Surrogate-model predictions

compound & theory & remark & ideal work of separation [J m⁻²] \\
\hline
Fd-3m LuRh2(100) on Fd-3m Ca2Ta2O7(100) & ML-predicted r2SCAN+rVV10 & this method failed a lab check: work of separation & 2.52 \\